Approximate values from a learned model (not simulated directly):

monoclinic Zr4Hf2CsGe3Te6 in C2/m, No. 12
functional: ML-r2SCAN, from the Fermi surface
mean plasma frequency: 2.75 eV

cubic cupric selenide in F-43m, No. 216
functional: ML-r2SCAN+rVV10
plasma frequency: 5.97 eV

orthorhombic Rh8PdZn2Mg2 in Cmcm, No. 63
functional: ML-r2SCAN meta-GGA
plasma frequency: 3.54 eV

CaPd2Zn2 in I4/mmm
functional: ML-r2SCAN meta-GGA
plasma frequency: 5.22 eV